PmScTa3Ge3 (P-62m); ML-r²SCAN; sunlight absorbed by an opaque piece 48.4 %
Mg2Sc2Co4Tc3Ge3 (Pnma); ML-r²SCAN; sunlight absorbed by an opaque piece 43.5 %